Within ML-r2SCAN meta-GGA, CdSr$_{3}$GeP$_{6}$ [Pnma] is found to have an average phonon frequency of 194 cm-1. MnSn [Pm-3m] was studied in ML-r2SCAN meta-GGA, where its average phonon frequency equals 121 cm-1. Within ML-r2SCAN+rVV10, MgCu$_{2}$Te$_{3}$ [Cmc2$_{1}$] is found to have an average phonon frequency of 134 cm-1. Within ML-r2SCAN+rVV10, Fe$_{3}$Te$_{4}$ [R$\bar{3}$] is found to have an average phonon frequency of 132 cm-1. BeSbPdS$_{2}$ [P$\bar{1}$] was studied in ML-r2SCAN meta-GGA, where its average phonon frequency equals 249 cm-1. Ga$_{2}$MgS$_{4}$ [C2/c] was studied in ML-r2SCAN+rVV10, where its average phonon frequency equals 235 cm-1. PbSrK$_{2}$O$_{4}$ [P2/m] was studied in ML-r2SCAN+U, where its average phonon frequency equals 238 cm-1. Within ML-r2SCAN+rVV10, MnPTe$_{4}$ [C2/m] is found to have an average phonon frequency of 132 cm-1.